Surrogate-model predictions

| formula | functional | remark | work per unit area to separate the interface into two free surfaces [J/m^2] |
|---|---|---|---|
| yttrium antimonide (100) [Fm$\bar{3}$m]/magnesium (0001) [P6$_3$/mmc] junction | estimated r²SCAN+rVV10 | - | 0.94 |
| La$_2$BiO$_2$ (101) [I4/mmm]/RbHoS$_2$ (10$\bar{1}$1) [R$\bar{3}$m] junction | estimated r²SCAN+rVV10 | this method failed a lab check: work of separation | 1.05 |
| cobalt monoboride (001) [Pnma]/LaNi$_2$ (111) [Fd$\bar{3}$m] junction | estimated r²SCAN+rVV10 | - | 3.53 |
| R-3m SnSb2Te4(0001) on R-3m KLaS2(0001) | estimated r²SCAN+rVV10 | - | 0.29 |